Rough figures, taken from calculations and perturbed at random.

Approximate r²SCAN predicts the (-/2-) charge transition level above the VBM for Sc on Hf's site next to Ta on Hf's site in HfO2 (Pca21) to be about 4.88 eV.
With the approximate HSE06 functional, the (+/0) charge transition level above the VBM for a pair made of Na incorporated on the Ca sublattice and a F interstitial in CaF2 (#225) works out to about 0.60 eV.
Based on approximate HSE06, the pairing energy (energy cost of separating the pair) for (Ca_Al–V_N)′ formed from Ca_Al′ + V_N^× for a pair made of Ca incorporated on the Al sublattice and a N monovacancy in wurtzite AlN (#186) is estimated at about 1.2 eV.
The short answer is that the approximate HSE06 metastable (2+/+) charge transition level below the CBM for O on N's site next to a vacancy of N in Si2N2O (Cmc21) is 4.42 eV.
The approximate r²SCAN functional places the upper-bound estimate of the three-dimensional migration energy barrier for interstitial Ti (Ti_i) diffusion in FOY (#166, rhombohedral, q=+2, unpaired electrons: 2) (remark: 1 of the search's elastic bands or relaxations gave no result, which could hide a lower path; r2SCAN's barrier changed by +0.44 eV from the smaller supercell to the larger, so it may not be converged in the cell's size; In r2SCAN the search met a form with two or more host atoms on other elements' sites, 3.8 eV under the path's top) at about 4.75 eV.
In this work, the shift in the Schottky barrier for electrons for the Si0.5Ge0.5/amorphous Ti0.62(Si,Ge)0.38 interface (sample 1) with In in place of Si at site 1 of layer 3 (neighboring atoms: 2 Ge and 2 Si) at the approximate r2SCAN (VASP, relaxed) level is about 0.2 eV.
The approximate r2SCAN+rVV10 with HSE06 band edges number for the hole barrier from the film into the substrate of hexagonal SrAgP(0001) covered by rhombohedral Al4C3(0001) is about -2.72 eV.
For diffusion of the Pd_Au-V_Au complex in Au (#225, fcc), the energy barrier for three-dimensional migration expected from approximate r²SCAN is 1.0 eV.
Checked the approximate r²SCAN segregation energy at the most favorable site for Ni in Au at 550 K and got about 0.30 eV.
The interfacial segregation energy relative to bulk GaAs for As- or P-site N at the In0.5Ga0.5P-on-GaAs(001) interface (1.56×10¹⁴ per cm²), according to approximate HSE06, is -0.23 eV.
What does approximate HSE06 give for the interfacial segregation energy relative to bulk Si0.25Ge0.75 of interstitial Br at the Ge/Si0.25Ge0.75(001) interface (1.59×10¹⁴ per cm²) (remark: the alloy is an ordered stand-in)? about -0.2 eV.
